# Values estimated by a neural network for known or invented materials (not first-principles results)

ML-G0W0 with spin-orbit coupling run on Ti3WN6 (Cmc21) finished: predicted VBM–CBM gap = 1.78 eV
ML-HSE06 on a learned potential's paths run on Sr4Bi3F17 (P1, #1), Bi diffusion via vacancies, ion charge: 2, path: the easiest finished: diffusion energy barrier = 2.10 eV
ML-r2SCAN+rVV10 run on HgTl2Te (R-3m, #166), neutral V_{Hg} defect, Hg-rich growth conditions finished: formation enthalpy = 0.52 eV
ML-HSE06+SOC run on GaAs0.125P0.875/In0.1875Al0.75Ga0.0625P (substrate: GaSb(001)) (remark: this method failed a lab check) finished: electron barrier from GaAs0.125P0.875 into In0.1875Al0.75Ga0.0625P = 0.24 eV
ML-r2SCAN+rVV10 run on Fd-3m Si(100) on P-1 Nb2Se9(001) (remark: this method failed a lab check) finished: work of separation (WoS) = 1.59 J/m2
ML-r2SCAN+rVV10 run on LaY3Se4 (P63/mmc) finished: K0 = 83 GPa
ML-r2SCAN+rVV10 run on SF3·2HF(1 1 0) surface (P1, #1) finished: surface energy γ = 0.13 J/m2
ML-r2SCAN+rVV10 with HSE06 band edges run on Ta(110) on GaPO4(01−12) (berlinite structure) finished: Schottky barrier height for electrons = 2.31 eV
ML-r²SCAN run on (Be,Mg)Ox-inserted amorphous SiO2/HfO2 (inserted cations: 75% Be, 25% Mg) (remark: a learned potential made the glass; this method failed a lab check; the HfO2 is largely crystalline) finished: ΔVT = -0.029 V
ML-r²SCAN run on Nb2Cr(1 0 5) surface (I4/mmm, #139) finished: workfunction = 4.04 eV
ML-r2SCAN+rVV10 run on lutetium disilicide (C2/m, #12) finished: predicted VBM–CBM gap = 0.00 eV
ML-r²SCAN run on Ga7AlO12 (P-1), Al and Ga on each other's sites, charge: 0 finished: energy cost of swapping two nearby atoms = 0.03 eV
ML-r2SCAN+rVV10 run on a-Ag–Se–S (49 at.% Ag, 18 at.% Se and 33 at.% S) (remark: a learned potential made the glass) finished: Young's modulus = 35.3 GPa
ML-HSE06+SOC run on In0.0625Al0.9375P/In0.0625Al0.9375As0.5625P0.4375 on GaAs(001) (remark: this method failed a lab check) finished: electron barrier from In0.0625Al0.9375P into In0.0625Al0.9375As0.5625P0.4375 = 0.23 eV
ML-r2SCAN+rVV10 with HSE06 band edges run on Pd(111) on WO3(010) (monoclinic tungsten trioxide structure) finished: Schottky barrier height for electrons = 0.12 eV
ML-r2SCAN+rVV10 run on Au(111)/LaScO3(100) interface (remark: this method failed a lab check) finished: interfacial cleavage energy = 0.91 J/m2
an ML model of a dielectric-dependent hybrid+SOC run on PbHf0.75Ti0.25O3/CaSnO3 (substrate: SrZrO3(001)) (remark: this method failed a lab check) finished: hole barrier from PbHf0.75Ti0.25O3 into CaSnO3 = 1.46 eV
ML-r2SCAN+rVV10 run on Ac3BiS3 (Cc, #9) finished: predicted VBM–CBM gap = 1.01 eV
ML-r2SCAN+rVV10 run on Li(110) on ZnF2(110) (rutile structure) (remark: this method failed a lab check) finished: interfacial cleavage energy = 1.71 J/m2
ML-r2SCAN+rVV10 with HSE06 band edges run on Y2Ge2O7(001) (P43212)/Ge2ON2(110) (Cmc21) finished: hole barrier from Y2Ge2O7 into Ge2ON2 = -1.14 eV
ML-r²SCAN run on Nb–W–Zr metallic glass (56 at.% Nb, 38 at.% W and 6 at.% Zr) (remark: a learned potential made the glass) finished: formation energy E_f = 0.26 eV per atom
an ML model of a learned potential run on a-Si-Sr-O-N (cation ratio Si:Sr = 60:40, N/(N+O) = 0.21) finished: dens. = 3.44 g/cm3
ML-r²SCAN run on GaPOSe3 (P1), (10-1) surface finished: IP = 6.24 eV
ML-r2SCAN+rVV10 with HSE06 band edges run on CsSnSe3 (P-1, #2), Sb_{Se} defect (remark: further charges may be stable) finished: (+1/0) donor level above the valence band = 1.07 eV